Q: What does ML-r2SCAN give for Ca1 Ge2 O5 (space group P-1)?
A: The static dielectric constant ε$_{0}$ is 11.

Q: What does ML-r²SCAN and r²SCAN+rVV10 give for Cl1 F1 Ge1 (space group Pnma)?
A: The static dielectric constant ε$_{0}$ is 25.

Task: estimate the ML-r2SCAN result for Bi4 O24 P3 V1 Zn8 (space group P-1).
Answer: static dielectric constant ε$_{0}$ 18

Q: What does ML-r2SCAN give for Ca3 F24 Pt4 Sr1 (space group P2/m)?
A: The static dielectric constant ε$_{0}$ is 5.9.